| compound | space group | system | method | remark | result |
|---|---|---|---|---|---|
| Cd2TeSe | P-4m2 | interstitial Te | ML-r2SCAN+rVV10 with HSE06 band edges | further charges may be stable | (+/0) CTL above the VBM 0.34 eV |
| Ti2WO6 | Pmn21 | neutral W vacancy, W-rich | ML-r2SCAN | - | defect formation energy 2.47 eV |
| cubic Ar(100) on a tetragonal AgInS2(110) substrate | - | - | ML-r2SCAN+rVV10 with HSE06 band edges | - | VBO (Ar − AgInS2) -4.80 eV |
| Rh3Pd2Se2 | C2/m | neutral Rh vacancy, Rh-rich | ML-r2SCAN | - | defect formation energy 0.16 eV |